Rough figures, taken from calculations and perturbed at random

## 4H-silicon carbide, Ge–vacancy pair moving on the Si sublattice, net charge 0, unpaired electrons: 2
approximate HSE06 results
E<sub>m</sub> (along [2 1 0] and possibly other directions): 4.84 eV

## HZO (HfZrO<sub>4</sub>) (Pc), Al–F defect pair (Al<sub>Hf</sub>–F<sub>O</sub>), an ordered alloy
approximate HSE06 results
(2-/-) defect level above the top of the valence band: 4.84 eV

## polar orthorhombic hafnia (Pca2<sub>1</sub>), Sc–Si defect pair (Sc<sub>Hf</sub>–Si<sub>Hf</sub>)
approximate HSE06 results
(3-/2-) defect level below the bottom of the conduction band: 1.59 eV

## theta-aluminum oxide, Ga–N defect pair (Ga<sub>Al</sub>–N<sub>O</sub>)
approximate HSE06 results
complex binding energy for Fermi level in the middle of the gap (positive means attraction): 0.35 eV